Neural-network predictions

Within ML-r²SCAN, the ruthenium–zirconium anti-site defect pair in YZr₂Ru in Immm (charge: 0) is found to have an antisite pair formation energy (nearby sites) of 2.18 eV.